# Predictions of a model fitted to DFT for real and hypothetical materials (not calculations)

We ran ML-r2SCAN on CrMgAsTe3 (space group Cmcm) and found that its ZPE is 25 meV per atom. We ran ML-r2SCAN on Cs2NaScH6 (space group Fm-3m) and found that its ZPE is 101 meV per atom.